Values estimated by a neural network for possibly hypothetical materials.

GeK₂Te₃ in C2/m, neutral Te-site vacancy (VTe), Te-rich regime / ML-HSE06+D3 / E_f 0.8 eV